Estimates for ideal, clean interfaces

Calculations on a Fm-3m Cu (110)/P-4m2 InGaSb2 (001) [zincblende (100)] stack with ML-r²SCAN+rVV10 (remark: this method failed a lab check: work of separation) yield a work of interfacial separation of 1.69 J/m².

With ML-r²SCAN+rVV10, we obtain for a Fm-3m TaC (100)/P-3m1 SnS2 (0001) stack (remark: this method failed a lab check: work of separation) a work of interfacial separation of 0.99 J/m².